Surrogate-model predictions

{"formula": "SiC", "sg": "P63mc", "case": "Zn migration by the vacancy mechanism, 4H, on Si's site, paired with a vacancy of Si, charge 0", "xc": "surrogate r2SCAN", "migration enthalpy [eV]": 4.92}